A fitted model's guesses for possibly hypothetical materials (not simulated directly)

ML-r2SCAN predicts that KCdCl3 [Pnma] has an electron effective mass m* of 0.46 m₀.

ML-r2SCAN+rVV10 gives the (130) surface of Ca9As2Se6 [Cmcm] a valence band maximum below the vacuum level of 3.79 eV.

ML-r2SCAN+rVV10 with HSE06 band edges predicts that the ScTaO4(010) (P2/c)/In4Te3(010) (Pnnm) interface has a hole barrier from ScTaO4 into In4Te3 of -3.72 eV.

ML-HSE06 predicts that amorphous Si53Sr35Ti12 oxide (remark: a learned potential made the glass) has a predicted electronic band gap taking tail states into account of 4.67 eV.